Sc2TeS2 [Fddd] by ML-DFT (r2SCAN) -> effective mass (holes) 0.4 m0